Estimated by a model fitted to DFT

With estimated HSE06, we obtain for the N_O substitutional defect in the first coordination shell of Fe at an interstitial site in α-quartz SiO2 (remark: shallow levels aren't counted) a +1/0 thermodynamic level (from VBM) of 3.72 eV.

With estimated HSE06, we obtain for Br replacing an O atom paired with a C_O substitution in monoclinic HfO2 in P21/c (remark: shallow levels aren't counted) an energy of the +5/+3 transition above the valence band top of 2.49 eV.

Calculations on Hf occupying one Ga site paired with As occupying one Ga site at nearest-neighbour distance in wurtzite GaN with ML-predicted HSE06 (remark: shallow levels aren't counted) yield a transition level for +3/+1 relative to the VBM of 1.88 eV.

Calculations on substitutional carbon on the zirconium sublattice next to substitutional tungsten on the zirconium sublattice in baddeleyite (ZrO2) with ML-predicted HSE06 (remark: shallow levels aren't counted) yield a transition level above valence band (+1/0) of 3.67 eV.

Calculations on a N_O substitution next to Zn at an Al site in θ-Al2O3 with surrogate HSE06 (remark: shallow levels aren't counted) yield a +3/+2 level, VBM-referenced of 0.12 eV.

With ML-estimated HSE06, we obtain for the nearest-neighbour configuration of substitutional Zr on the Y site and substitutional W on the Y site in cubic Y2O3 in Ia-3 (remark: shallow levels aren't counted) a +3/+2 thermodynamic level (from VBM) of 2.74 eV.

Calculations on an interstitial Li atom adjacent to the Zn_In substitutional defect in bixbyite In2O3 with ML-estimated HSE06 (remark: shallow levels aren't counted) yield a transition level above valence band (+1/0) of 0.42 eV.

Calculations on the nearest-neighbour pair of the Ta_Hf substitutional defect and the Sc-on-Hf substitution in zircon-type HfSiO4 with surrogate HSE06 (remark: shallow levels aren't counted) yield a -1/-2 level relative to the VBM of 6.1 eV.

With surrogate HSE06, we obtain for a nearest-neighbor pair of a S_Si substitution and a N_C substitution in 3C-SiC (remark: shallow levels aren't counted) a thermodynamic +2/+1 level above the valence band of 0.65 eV.

With ML-HSE06, we obtain for a nearest-neighbor pair of a vacant N site and a Na_Al substitution in wurtzite AlN in P63mc (remark: shallow levels aren't counted) a 0/-1 level relative to the VBM of 2.2 eV.

With estimated HSE06, we obtain for vanadium in an interstitial position neighboring a niobium-for-indium substitution in zinc blende InP in F$\bar{4}$3m (remark: shallow levels aren't counted) a charge-state transition level (+/0) referenced to the VBM of 1.22 eV.

Calculations on a complex of Si substituting for Ga and a Cl interstitial in monoclinic Ga2O3 with surrogate HSE06 (remark: shallow levels aren't counted) yield a +2/+1 ionization level above the VBM of 2.36 eV.

With surrogate HSE06, we obtain for the first-neighbour pair formed by Al on the Zr sublattice and the Mg_Zr substitutional defect in HfZrO4 in Pc (an ordered alloy) (remark: shallow levels aren't counted) a position of the -1/-3 level above the VBM of 1.74 eV.

Calculations on the Mg-on-C substitution with the Ca-on-C substitution as its nearest neighbour in diamond with ML-HSE06 (remark: shallow levels aren't counted) yield a 0/-1 ionization level above the VBM of 2.9 eV.

Calculations on interstitial Fe immediately neighbouring Sn occupying one La site in A-type La2O3 with ML-HSE06 (remark: shallow levels aren't counted) yield a location of ε(+3/+2) above the valence band edge of 2.47 eV.

With ML-HSE06, we obtain for the 1NN complex of B at a site normally held by Mg with C occupying one Mg site in rock-salt MgO (remark: shallow levels aren't counted) a transition level above valence band (-2/-3) of 6.11 eV.